Estimates, from a fitted model

ML-estimated lattice constant a [nm]:
I4/mmm SrAs2Ir2, 0.405
Dy2Ni1.19Pd0.75Cd (No. 127), 0.78
TmCoPS (No. 166), 0.379
LiLuSe2 (No. 166), 0.401
P-3m1 Fe2CCl1.94F0.06, 0.420
calcium peroxide (No. 139), 0.353
SrV2NiAg2O8 (No. 147), 0.630
P-43n Ta4GeS4, 0.91
I4/mmm ZrP2Pd2, 0.393
Y0.25Lu0.75Ge (No. 221), 0.550
P42/mnm Zr0.53Ru0.47O2, 0.552
NdSiI (No. 164), 0.419
P4/nmm SrPd2Sn2, 0.463
Pb5Hf6C2 (No. 189), 0.73
F-43m In2AlAs3, 0.585
Ir0.9Mo0.1 (No. 225), 0.71